ZrLiIn [F-43m, No. 216] | ML-HSE06 hybrid DFT | Δn 0.004